Estimates, from a fitted model

Columns: ML-estimated formation enthalpy [eV per atom]; ML-estimated thermal conductivity [W/(cm K)]; ML-estimated bulk modulus B [GPa]; ML-estimated average volume per atom [Å³]
CsAuCl4 -1.09, 0.0069, 12, 31
KSiSN -1.21, 0.0338, 39, 19.3
TiTe2O6 -1.83, 0.0136, 39, 14.4
La6Cd3Te2O16 -2.68, 0.0125, 100, 15.5
Pr2Cu2O5 -2.43, 0.0291, 120, 12.5
Sc0.95Y0.05N -2.13, 0.144, 220, 11.5
K2BF5 -3.17, 0.0153, 22, 14.8
Nb3Se -0.44, 0.166, 190, 17.0